Estimates for ideal, clean interfaces

[surrogate r²SCAN+rVV10] Rb₂SnCl₆(111) covered by hexagonal MoTe₂(0001): W_sep = 0.25 J/m^2
[surrogate r²SCAN+rVV10] FeNi₃(111) covered by NiTe₂(0001): W_sep = 2.13 J/m^2
[surrogate r²SCAN+rVV10] CdGeAs₂(100) covered by YGa₂(10-11) (remark: this method failed a lab check: work of separation): W_sep = 1.42 J/m^2
[surrogate r²SCAN+rVV10] AlAs(100) covered by Pd(100) (remark: this method failed a lab check: work of separation): W_sep = 3.6 J/m^2
[surrogate r²SCAN+rVV10] VIr₃(110) covered by Ru(10-11): W_sep = 5.65 J/m^2
[surrogate r²SCAN+rVV10] Fm-3m La(111) on P63/mmc Re(0001): W_sep = 3.38 J/m^2
[surrogate r²SCAN+rVV10] cubic La(100) covered by ZrB₁₂(111): W_sep = 4.09 J/m^2
[surrogate r²SCAN+rVV10] CuAu(101) on HfGeO4(112) (scheelite structure) (remark: this method failed a lab check: a work of adhesion's change between two substrates): W_sep = 1.16 J/m^2